ML estimates (not simulated directly):

## LiV₂Ga₆Ru₁₆Ge₆Si (space group #225)
ML-DFT-r2SCAN results
max. atomic moment: 0.69 μ_B